A fitted model's guesses for materials that may not exist (not first-principles results):

ML-HSE06 run on BaMg3TiN4 [Cm], C on N's site (remark: further charges may be stable) finished: (0/-) charge transition level above the VBM = 1.17 eV